Rough figures, taken from calculations and perturbed at random

approximate hybrid DFT (HSE06) gives N_O-N_O in monoclinic HfO2 [P21/c] an Ec − ε(+1/-2) of 3.32 eV.